Surrogate-model predictions

With ML-estimated HSE06 hybrid DFT, we obtain for C on O's site next to interstitial Ni in beta-Ga2O3 [C2/m] (remark: shallow levels aren't counted) a charge-state transition level (−/2−) referenced to the VBM of 4.15 eV. Calculations on interstitial Be next to interstitial Li in monoclinic HfO2 [P21/c] with ML-predicted HSE06 hybrid DFT (remark: shallow levels aren't counted) yield a charge-state transition level (+/−) referenced to the VBM of 5.15 eV.